Estimated by a model fitted to DFT

| formula | functional | remark | work of separation W_sep [J m-2] |
|---|---|---|---|
| CoPt (001) deposited on CaGe2O5 (010) | estimated r²SCAN+rVV10 | this method failed a lab check: work of separation | 1.53 |